{"compound": "trigonal HfSe₂(0001)/cubic LuNiSb(100) junction, coincidence cell 3", "method": "ML-r2SCAN+rVV10 with HSE06 band edges", "Ev(HfSe₂) - Ev(LuNiSb) [eV]": -0.76}
{"compound": "hexagonal LaSeF(101̄2)/cubic RuGe(110) junction", "method": "ML-r2SCAN+rVV10 with HSE06 band edges", "Ev(LaSeF) - Ev(RuGe) [eV]": -1.59}
{"compound": "rock-salt NaI(100)/tetragonal K₂HgO₂(001) junction", "method": "ML-r2SCAN+rVV10 with HSE06 band edges", "Ev(NaI) - Ev(K₂HgO₂) [eV]": -0.94}
{"compound": "hexagonal MgTe(101̄0)/cubic NaBr(100) junction", "method": "ML-r2SCAN+rVV10 with HSE06 band edges", "Ev(MgTe) - Ev(NaBr) [eV]": 2.00}
{"compound": "monoclinic Ag₂ZnSiO₄(010)/tetragonal CuInS₂(103) junction", "method": "ML-r2SCAN+rVV10 with HSE06 band edges", "Ev(Ag₂ZnSiO₄) - Ev(CuInS₂) [eV]": -1.17}
{"compound": "orthorhombic BaNb₂O₆(010)/rhombohedral LiCoO₂(101̄4) junction", "method": "ML-r2SCAN+rVV10 with HSE06 band edges", "Ev(BaNb₂O₆) - Ev(LiCoO₂) [eV]": -1.64}
{"compound": "hexagonal InGaO₃(0001)/trigonal CaZn₂P₂(0001) junction", "method": "ML-r2SCAN+rVV10 with HSE06 band edges", "Ev(InGaO₃) - Ev(CaZn₂P₂) [eV]": -3.52}
{"compound": "R-3m Sr2NBr(10-14) on P-3m1 Hf2N2S(01-11)", "method": "ML-r2SCAN+rVV10 with HSE06 band edges", "Ev(Sr₂NBr) - Ev(Hf₂N₂S) [eV]": -0.41}
{"compound": "cubic LaN(100)/tetragonal SnO₂(110) junction, coincidence cell 3", "method": "ML-r2SCAN+rVV10 with HSE06 band edges", "Ev(LaN) - Ev(SnO₂) [eV]": 3.22}
{"compound": "cubic CdF₂(111)/zircon-type CaCrO₄(100) junction", "method": "ML-r2SCAN+rVV10 with HSE06 band edges", "Ev(CdF₂) - Ev(CaCrO₄) [eV]": -1.17}
{"compound": "rhombohedral RbDyO₂(101̄1)/orthorhombic Sr₂SnS₄(010) junction", "method": "ML-r2SCAN+rVV10 with HSE06 band edges", "remark": "4f levels left out", "Ev(RbDyO₂) - Ev(Sr₂SnS₄) [eV]": -0.63}
{"compound": "orthorhombic BaCu₂Se₂(001)/rhombohedral IrF₃(112̄0) junction", "method": "ML-r2SCAN+rVV10 with HSE06 band edges", "Ev(BaCu₂Se₂) - Ev(IrF₃) [eV]": 0.49}